Surrogate-model predictions

Crystal	Space group	System	Theory	Pair binding energy for Ti_Hf⁻ + Feᵢ⁰ ⇌ (Ti_Hf-Feᵢ)⁻ (energy released on pairing) [eV]
monoclinic HfO2	P21/c	Ti on Hf's site next to interstitial Fe	ML-predicted HSE06	0.41